# Learned estimates of DFT results for real and hypothetical materials (not first-principles results)

| crystal | space group | system | theory | remark | result |
|---|---|---|---|---|---|
| Y₃Au₅Se₆O₆ (101) | Pm, #6 | from the bulk band edges | ML-HSE06 hybrid DFT | - | ionization energy 6.06 eV |
| In₀.₀₆₂₅Al₀.₃₁₂₅Ga₀.₆₂₅N/Ga₀.₅Al₀.₅N heterostructure, (0001) orientation, at the in-plane lattice constant of AlN | - | - | ML-HSE06 + SOC | this method failed a lab check | conduction band offset (Al₀.₅Ga₀.₅N relative to In₀.₀₆₂₅Al₀.₃₁₂₅Ga₀.₆₂₅N) 0.48 eV |
| Ca₂NiMoO₆ | Fm3̄m, #225 | diffusion of interstitial O, path: the easiest | ML-r²SCAN+U on a learned potential's paths | - | migration energy barrier 0.95 eV |
| trigonal praseodymium(III) oxide (0001)/calcium peroxide (001) interface | - | - | ML-r²SCAN+rVV10 | this method failed a lab check | ideal work of separation 0.77 J/m² |
| Sr₁₀N₅BrI₄ | R3̄m, #166 | - | ML-r2SCAN meta-GGA | - | E_form -1.38 eV atom⁻¹ |
| Ho2MgZrB2O9 | P-1 | - | ML-r2SCAN meta-GGA | - | E_form -3.39 eV atom⁻¹ |
| Si2ON2 | Cmc21 | interstitial Ge | an ML model of the study of a defect (r²SCAN, against HSE06's band edges) | further charges may be stable | defect formation energy for a midgap Fermi level, minimized over the allowed atomic chemical potentials 4.78 eV |
| Mg6ReO8 | Fm-3m | (210) surface | ML-r²SCAN+rVV10 | - | E_surf 1.88 J/m² |
| Ag3Zn | P63/mmc | (10-10) surface | an ML model of the study of adsorption in HSE06 (starting from r²SCAN's structures) | - | O adsorption energy (HSE06) 1.50 eV |
| Be₃Co/a-Al₂O₃ stack | - | - | ML-r2SCAN meta-GGA | a learned potential made the glass | W_sep (unrelaxed) 2.79 J/m² |
| Mn2MgWO6 | P21/c | Mn on Mg's site | ML-r²SCAN with HSE06 band edges | further charges may be stable | charge-state transition level (+/0) referenced to the VBM 1.73 eV |
| monolayer MoSSe (S side down) on a niobium diselenide electrode | - | - | ML-r²SCAN+rVV10 with HSE06 band edges | this method failed a lab check | ΦBn 1.18 eV |